# Predictions of a model fitted to DFT for real and hypothetical materials

With ML-DFT-r2SCAN, we obtain for CsLiMo$_3$O$_{10}$ (space group #1) an effective mass of a hole (m*$_h$) of 9.2 m₀.
With ML-DFT-r2SCAN, we obtain for LaHfTaO$_6$ (space group #163) an effective mass of a hole (m*$_h$) of 2.44 m₀.
With ML-r²SCAN+rVV10, we obtain for C$_{12}$H$_{12}$BN$_8$Tl (space group #115) an effective mass of a hole (m*$_h$) of 7.4 m₀.
Calculations on Ca2CoAsO6 (space group P4mm) with ML-r²SCAN+U yield an effective mass of a hole (m*$_h$) of 1.71 m₀.
Calculations on KH2SeI (space group Pmma) with ML-r²SCAN+rVV10 yield an effective mass of a hole (m*$_h$) of 1.27 m₀.
With ML-r²SCAN, averaged at 300 K, over all directions, we obtain for Na$_2$Li$_3$Al$_{14}$VO$_{25}$ (space group #14) a ⟨m$_h$*⟩ of 31.1 m₀.
Calculations on ZnI$_2$ (space group #122) with ML-r²SCAN+rVV10 yield an effective mass of a hole (m*$_h$) of 1.19 m₀.
With ML-r²SCAN+U, we obtain for CaLaCoNbO6 (space group Pc) an effective mass of a hole (m*$_h$) of 8.4 m₀.
Calculations on BaY$_2$SiO$_3$N$_2$ (space group #108) with ML-r²SCAN+rVV10 yield an effective mass of a hole (m*$_h$) of 1.29 m₀.
With ML-DFT-r2SCAN, we obtain for Na3MnH5 (space group I4/mcm, #140) an effective mass of a hole (m*$_h$) of 4.0 m₀.
Calculations on Rb$_3$V$_2$Cl$_9$ (space group #194) with ML-r²SCAN+U+rVV10 yield an effective mass of a hole (m*$_h$) of 7.5 m₀.
Calculations on Li$_2$ZnHfS$_4$ (space group #33) with ML-DFT-r2SCAN yield an effective mass of a hole (m*$_h$) of 1.44 m₀.
Calculations on NaAcTe$_2$ (space group #166) with ML-r²SCAN+rVV10 yield an effective mass of a hole (m*$_h$) of 1.01 m₀.
Calculations on Cs$_2$Rb$_2$Al$_2$Sn$_4$AsP$_5$ (space group #11) with ML-HSE06 with spin-orbit coupling where it matters, averaged at 300 K, over all directions yield an avg. m$_h$* at the HSE06 level of 0.63 m₀.
Calculations on MgCd2BaO4 (space group Imma) with ML-HSE06 with spin-orbit coupling where it matters, averaged at 300 K, over all directions yield an avg. m$_h$* at the HSE06 level of 1.07 m₀.
With ML-r²SCAN+rVV10, we obtain for CaTeS3 (space group Pnma) an effective mass of a hole (m*$_h$) of 1.11 m₀.